Learned estimates of DFT results for materials that may not exist

With ML-hybrid DFT (HSE06), we obtain for Al on Li's site in Li3SiGe2S6 (P2/m) (remark: further charges may be stable) a (0/1+) level relative to the valence band maximum of 1.55 eV.
Calculations on a-SiLaMgOx (Si:La:Mg = 87:8:5) with ML-DFT (r2SCAN) (remark: a learned potential made the glass) yield an energy of formation of -2.98 eV/atom.
Calculations on the Nb (100) (Im-3m)/MgTiO3 (0001) (R-3) interface with ML-r2SCAN+rVV10 with HSE06 band edges (remark: this method failed a lab check) yield a φBn of 0.62 eV.
Calculations on C14H20Co3N22O10 (P-1) with ML-hybrid DFT (HSE06) yield an estimated electronic band gap of 3.27 eV.
Calculations on F2MnSe2Sr2 (P-4m2) with ML-DFT (r2SCAN) yield a bulk modulus K of 55 GPa.
Calculations on Al2S2Te (I41md) with an ML model of an optimally tuned hybrid with spin-orbit coupling yield an estimated electronic band gap of 4.20 eV.
With ML-DFT (r2SCAN), we obtain for SnPbO4 (P63/m) an ε_elec from r2SCAN of 4.52.
With an ML model of the study of adsorption in HSE06+D4 (starting from r2SCAN's structures), we obtain for the (101) surface of NiPd (P4/mmm) an adsorption energy E_ads of H2O calculated using HSE06 with the D4 dispersion correction of -0.53 eV.
With ML-DFT (r2SCAN), we obtain for CrBe4Al (R-3m) a bulk modulus K of 124 GPa.
Calculations on Cr3Cu2TaTe8 (Pmna) with ML-DFT (r2SCAN) yield an estimated electronic band gap of 0.00 eV.
With ML-DFT (r2SCAN), we obtain for La2MnNi2 (Immm) an estimated electronic band gap of 0.00 eV.
With an ML model of the study of adsorption in HSE06+D4 (starting from r2SCAN's structures), we obtain for a (13-1) slab of Ge2Ho3RhZn2 (C2) a HSE06-D4 Ead of H of -0.92 eV.
With ML-r2SCAN+rVV10, we obtain for a (10-10) slab of Cr2CuFe2Mg (P63/mmc) a workfunction of 4.01 eV.
With ML-DFT (r2SCAN), we obtain for Li8NNaSe3 (Pmna) an effective mass (holes) of 1.77 m_e.
With ML-DFT (r2SCAN), we obtain for a film of crystalline Ni3Au on a-ZrO2, interfacial oxygen 2 nm⁻² (remark: a learned potential made the glass) an unrelaxed work of separation of 1.81 J/m^2.
Calculations on ordered Ba0.125Ca0.875Se (Cmcm) (for T = 300 K) with ML-r2SCAN+rVV10 yield a kL (no isotope scattering) of 5.6 W/(m·K).